A fitted model's guesses for possibly hypothetical materials (not simulated directly).

SrPdAu2Si2 (space group P-3m1) by ML-r²SCAN => free-carrier plasma frequency 5.80 eV
YGe3 (space group R-3m) by ML-r²SCAN => free-carrier plasma frequency 4.83 eV
Sr16MgPtN8 (space group I4/mmm) by ML-r2SCAN+rVV10 => free-carrier plasma frequency 1.35 eV
Ca2PtAu3 (space group P63/mmc) by ML-r²SCAN => free-carrier plasma frequency 4.16 eV
ordered LaGe0.5Si0.5 (space group Pmc21) by ML-r²SCAN => free-carrier plasma frequency 2.66 eV
Y3Mg6In5 (space group P4mm) by ML-r²SCAN => free-carrier plasma frequency 3.72 eV
Ca2V20Sn5Ge3C5 (space group P3m1) by ML-r²SCAN => free-carrier plasma frequency 1.83 eV
SrLa7Zn16Ge8 (space group P63/mmc) by ML-r²SCAN => plasma energy ħω_p (r2SCAN) 1.99 eV
La2Al3Ga7Fe2Co2 (space group P-3m1) by ML-r²SCAN => free-carrier plasma frequency 2.16 eV
Ru2Rh3Pt2 (space group Pnma) by ML-r²SCAN => free-carrier plasma frequency 5.51 eV
Zr6B2CS3 (space group C2/m) by ML-r²SCAN => free-carrier plasma frequency 3.54 eV
Ag9InIr2 (space group P4/mmm) by ML-r²SCAN => free-carrier plasma frequency 5.16 eV